Predictions of a model fitted to DFT for materials that may not exist (not simulated directly):

[ML-DFT-HSE06] La3BiSn4O14 (R-3m): high-frequency dielectric constant = 4.26